ML estimates (not calculations)

Zn4CuGa5 [P4/mmm] was studied in ML-DFT (r2SCAN), where its Im ε_inter at ħω = 1.5 eV equals 30.9.
Within ML-DFT (r2SCAN), ZrY2C [R-3m] is found to have an Im ε_inter at ħω = 1.5 eV of 16.4.